A machine-learned model estimated all of the following values to approximate the stated functional; they are not calculations or measurements. Some random noise has been added.

For the relaxed separation work of lithium niobate-type LiTaO3(10-10) coated with Ru(0001), with 7.1 atoms of S per square nanometre at the boundary (remark: this method failed a lab check: a work of adhesion's change between two substrates), ML-r2SCAN+rVV10 yields 0.6 J/m2.
Estimated defect-pair binding energy (all species neutral, positive for attraction) for TiO2 (I41/amd) with the P-on-O substitution sitting right next to Cl at an interstitial site (ML-HSE06): 2.4 eV.
With ML-HSE06, the pair binding energy (energy of the isolated neutral defects minus that of the neutral pair) for the Ti_i defect adjacent to the As_N substitutional defect in AlN is 1.6 eV.
With the ML-HSE06 functional, the defect-pair binding energy for the first-neighbour pair formed by the Pt_i defect and Pd substituting for Si in β-Si3N4 (remark: all defects neutral) works out to 5.20 eV.
Note that the ML-HSE06 pair binding energy (neutral charge states, negative if unbound) for the 1NN complex of substitutional Sb on the Ga site with substitutional N on the O site in β-Ga2O3 is 3.4 eV.
The interfacial segregation energy (energy at the preferred interface site, taking the semiconductor interior as zero) for the W/Si(110) heterointerface hosting interstitial H (remark: an idealized interface), according to ML-r2SCAN, is -1.4 eV.
The table lists the ML-HSE06 neutral complex binding energy for the nearest-neighbour configuration of Ni at an interstitial site and the Zn_i defect in GaSb (F-43m) as about 1.3 eV.
In this work, the binding energy (separated minus paired, all defects neutral) for Sn occupying one Si site adjacent to the Mn_N substitutional defect in Si2N2O at the ML-HSE06 level is 1.6 eV.
Applied to lithiophosphate-type Li3PO4(110) covered first with 9.1e14 atoms/cm² of Cl and then with CuAu(101) (remark: not checked against measurements), ML-r2SCAN gives the interfacial work of separation as 0.23 J/m².
Within ML-HSE06, the neutral complex binding energy for one Fe atom in an interstitial position immediately neighbouring the Au_i defect in zinc-blende BAs comes to 1.0 eV.
The ML-r2SCAN functional places the relaxed work of separation (impurity left on the energetically preferred surface) for a layer of Mo(110) on a substrate of rock salt-type ZrC(110) with F at a coverage of 0.89 ML sandwiched between them (remark: not checked against measurements) at 1.9 J/m².
Density functional theory with ML-r2SCAN+rVV10 puts the work of separation for SrO(001) (rock salt structure) covered first with 0.61 ML of S and then with Au(111) (remark: this method failed a lab check: a work of adhesion's change between two substrates) at 0.63 J/m².
